Surrogate-model predictions

Nb$_{3}$Sn(100) on Pt$_{2}$Si$_{3}$(10$\bar{1}$0) by ML-predicted r²SCAN+rVV10 -> ideal work of separation 3.54 J m⁻²
K(110) deposited on C-terminated WC(0001) by ML-predicted r²SCAN+rVV10 (remark: this method has passed no lab check, and failed one on pairs that react) -> ideal work of separation 1.64 J m⁻²
Ti(0001) deposited on YOF(0001) by ML-predicted r²SCAN+rVV10 (remark: this method failed a lab check: a work of adhesion's change between two substrates) -> ideal work of separation 0.93 J m⁻²
P63/mmc Hf(10-10) on Fm-3m Rh(111) by ML-predicted r²SCAN+rVV10 -> ideal work of separation 5.51 J m⁻²
P63/mmc Co(0001) on Im-3m K(110) by ML-predicted r²SCAN+rVV10 -> ideal work of separation 1.07 J m⁻²
ErMg(100) on SrHfO$_{3}$(010) by ML-predicted r²SCAN+rVV10 (remark: this method failed a lab check: work of separation) -> ideal work of separation 2.02 J m⁻²
I4/mmm TiGa3(001) on Fm-3m HfN(100) by ML-predicted r²SCAN+rVV10 -> ideal work of separation 2.15 J m⁻²
HgIn(10$\bar{1}$4) on tetragonal ZrO$_{2}$(001) by ML-predicted r²SCAN+rVV10 (remark: this method failed a lab check: work of separation) -> ideal work of separation 0.48 J m⁻²